Values estimated by a neural network (not calculations):

| Formula | Space group | Theory | N(E_F) [per eV per atom] |
|---|---|---|---|
| ordered Ba3Si7.5Ge4.5Bi2C | R3m | ML-r2SCAN | 0.178 |
| As4Ca2CuSi3 | P-4m2 | ML-r2SCAN | 0.229 |
| Sr2Pt4ZnGa3 | R-3m | ML-r2SCAN | 0.419 |
| PdSb2Sc2 | P6_3/mmc | ML-r2SCAN | 0.209 |
| Co4IrPd4 | P6_3/mmc | ML-r2SCAN | 0.686 |
| Co7InNi5Sb15Sm7 | C2/m | ML-r2SCAN | 0.400 |
| PdAuAl4 | P4/mmm | ML-r2SCAN | 0.337 |
| B2CuPu | Pnma | ML-r2SCAN | 0.468 |
| Al16Sc4V3 | P4/mmm | ML-r2SCAN | 0.344 |
| La9Y9Mn2Cu2Ni2 | P4mm | ML-r2SCAN | 1.00 |
| AgBa2Ga | R3m | ML-r²SCAN+rVV10 | 0.545 |
| Pt5Sc4Zn | P4/mmm | ML-r2SCAN | 0.434 |
| OSeY2 | P4/nmm | ML-r2SCAN | 0.170 |
| AuGa3La2 | Pmm2 | ML-r2SCAN | 0.693 |
| Au8Pd44Sn7 | P-4m2 | ML-r2SCAN | 0.623 |
| AlCa2Mg5Zn2 | P4/mbm | ML-r2SCAN | 0.463 |
| Pt8Ta2Ti | C2/m | ML-r2SCAN | 0.550 |
| As3Ge3Mg2Sr | Immm | ML-r2SCAN | 0.204 |
| P4Se6Ta | P6_3mc | ML-r²SCAN+rVV10 | 0.266 |
| Y20Sc6Ge3Pd6Pt4 | P1 | ML-r2SCAN | 0.81 |
| Ag2Au2In | C2/m | ML-r2SCAN | 0.266 |
| IrNb8W2 | C2/m | ML-r2SCAN | 0.601 |
| Li2Ta6V2WZn | R-3m | ML-r2SCAN | 0.74 |
| Al13I9La4 | P-6m2 | ML-r2SCAN | 0.211 |